A machine-learned model estimated all of the following values to approximate the stated functional; they are not calculations or measurements. Some random noise has been added.

We report the surrogate r2SCAN best-site segregation energy for Mn at an interstitial site at the junction of Cr and Si(001) (remark: an idealized interface) as about -2.9 eV.
Applied to the H_i defect at the junction of LaSn3 and Si(110) (remark: an idealized interface), surrogate r2SCAN gives the dopant segregation energy (best interface site relative to the semiconductor interior, negative if the interface is preferred) as about -1.6 eV.
In the case of the C-on-Si substitution at the interface of amorphous AlO1.29N0.14 on Si(001) (remark: an idealized interface; a learned potential made the glass), the segregation energy from surrogate r2SCAN is -0.17 eV.
Here the best-site segregation energy for Sc at an interstitial site where Mg (hcp) meets Si(001) (remark: an idealized interface) is given by surrogate r2SCAN as -1.57 eV.
